# Properties predicted by machine learning for materials that may not exist

Calculations on tetragonal La2MgSnTe6 [P4/nmm] with ML-r2SCAN+rVV10 yield an estimated E_gap of 0.00 eV. With ML-HSE06 + spin-orbit coupling, we obtain for the junction between Al0.75Ga0.25As0.625Sb0.375 and GaAs, pseudomorphic on InP(001) (remark: this method failed a lab check) a ΔE_c (second layer relative to the first layer) of -0.68 eV.